Every entry in this file is a machine-learned estimate of what the listed functional would return, not a calculated or measured result. Some random noise has been added.

For the work of separation after relaxation for a film of TiAl (101) on PtCoO₂ (011̄2) with Si at a coverage of 0.60 ML at the interface (remark: not checked against measurements), the surrogate r2SCAN value is 2.24 J/m^2.
System: the interface between In (101) and MgF₂ (110) containing 0.18 ML of S (remark: this method failed a lab check: a work of adhesion's change between two substrates); functional: surrogate r2SCAN+rVV10; relaxed separation work: 0.8 J/m^2.
The surrogate HSE06 data give the E_bind (positive if bound) for neutral pair from neutral constituents for a C–Mo defect pair (Cᵢ–Moᵢ) in wurtzite BeO as 5.2 eV.
With the surrogate HSE06 functional, the cumulative binding energy for a vacancy decorated with one S and three B on adjacent substitutional sites in silicon (Si) (remark: all defects neutral) works out to 4.90 eV.
For a Bi–C defect pair (Bi$_\text{Se}$–C$_\text{Se}$) in zinc selenide (ZnSe), surrogate HSE06 gives the pairing energy for neutral defects (positive if bound) as 0.6 eV.
Result for a layer of Nb (110) on a substrate of Ta₂C (011̄1) with 1.1e15 atoms/cm² of O sandwiched between them (remark: this method has passed no lab check, and failed one on pairs that react), surrogate r2SCAN+rVV10 level, relaxed work of adhesion: 2.6 J/m^2.
The surrogate r2SCAN data give the relaxed separation energy per unit area for a film of Pd (001) on Sr-terminated SrSnO₃ (010) with F at 0.33 monolayer coverage at the interface (remark: not checked against measurements) as 0.92 J/m^2.
Evaluating the incremental interstitial binding energy for diamond cubic Si (No. 227) containing interstitial Ni attached to the vacancy-centred P4V cluster (remark: all defects neutral) with surrogate HSE06 gives 2.72 eV.
The surrogate r2SCAN+rVV10 work of separation (relaxed separated slabs minus the joined interface, per unit area, with the impurity on its preferred side) for HfSi (111) covered first with 6.2 atoms/nm² of C and then with Ag (111) (remark: this method has passed no lab check, and failed one on pairs that react) is about 1.5 J/m^2.
Next is the Pd_i defect at the interface that Si (111) forms with Sr (remark: an idealized interface), where surrogate r2SCAN puts the segregation energy per dopant atom at -2.3 eV.
Note that the surrogate HSE06 binding energy (positive = bound) for neutral defects for the complex formed by a substitutional Ta impurity at the Ga site and Na in an interstitial position in alpha-GaN is 0.50 eV.
Here the dopant segregation energy (positive if the dopant prefers the semiconductor interior to every interface site) for the Ti₃Au/Ge (110) interface with the O interstitial (remark: an idealized interface) is given by surrogate r2SCAN as -1.6 eV.
Applied to the (Ba_Ge + W_Ge) complex in zinc-blende Si0.5Ge0.5 (an ordered alloy), surrogate HSE06 gives the complex binding energy for neutral pair from neutral constituents (positive means attraction) as 1.4 eV.
With surrogate r2SCAN, the segregation energy (energy change on moving the dopant from inside the semiconductor to its most stable interface site) for an interstitial H atom at the interface of SiGe (110) with an overlayer of PdSi (MnP type) (remark: an idealized interface) is about -1.1 eV.
For Mo (110) in contact with Mo₂N (001) across an interface containing 7.4 atoms of B per square nanometre (remark: not checked against measurements), the relaxed separation work (lower of the values for leaving the impurity on the film or on the substrate) expected from surrogate r2SCAN is about 3.75 J/m^2.
Question: For a complex of one vacancy and one Sn on adjoining lattice sites in diamond-cubic germanium with the Nb_i defect attached, what is the attachment energy (one extra neutral interstitial joining a neutral cluster, positive if bound) in surrogate HSE06? Answer: about 2.7 eV.
Result for the In (101)/Nb-terminated NbB₂ (0001) boundary decorated with 4.0 Ti atoms per square nanometre (remark: not checked against measurements), surrogate r2SCAN level, work of separation (relaxed separated slabs minus the joined interface, per unit area, with the impurity on its preferred side): about 3.3 J/m^2.
